Machine-learning estimates, not calculations

According to ML-predicted r2SCAN+rVV10, the ScPt(111)/Na₂S(111) interface (remark: this method failed a lab check: work of separation) has a work of separation W_sep of 1.4 J/m².
At the ML-predicted r2SCAN+rVV10 level, the YAg(110)/hexagonal CdSe(112̄0) interface (remark: this method failed a lab check: work of separation) shows a work of separation W_sep of 1.7 J/m².
According to ML-predicted r2SCAN+rVV10, the CaZrO₃(100)/BiGaO₃(001) interface has a work of separation W_sep of 1.6 J/m².
At the ML-predicted r2SCAN+rVV10 level, the Ca(100)/TaN(112̄0) (P6̄m2) interface shows a work of separation W_sep of 2.2 J/m².
According to ML-predicted r2SCAN+rVV10, the monoclinic Al₂O₃(100)/KZnF₃(100) interface has a work of separation W_sep of 1.5 J/m².
At the ML-predicted r2SCAN+rVV10 level, the hexagonal YSi₂(101̄0)/FePt(100) interface shows a work of separation W_sep of 4.1 J/m².
According to ML-predicted r2SCAN+rVV10, I4/mmm VNi3(112) on I4/mmm Na2HgO2(110) (remark: this method failed a lab check: work of separation) has a work of separation W_sep of 2.9 J/m².
According to ML-predicted r2SCAN+rVV10, the Ni₃Si(100)/HfSi₂(021) interface has a work of separation W_sep of 4.5 J/m².
According to ML-predicted r2SCAN+rVV10, the RbDyO₂(101̄4)/ScTaO₄(110) interface has a work of separation W_sep of 1.2 J/m².
At the ML-predicted r2SCAN+rVV10 level, the NbAu₂(101̄0)/HfSi₂(021) interface shows a work of separation W_sep of 3.6 J/m².
According to ML-predicted r2SCAN+rVV10, the V₂C(110)/Hf₂S(0001) interface has a work of separation W_sep of 4.2 J/m².
According to ML-predicted r2SCAN+rVV10, Pnnm FeSe2(001) on R-3m Ba3P2O8(0001) has a work of separation W_sep of 0.4 J/m².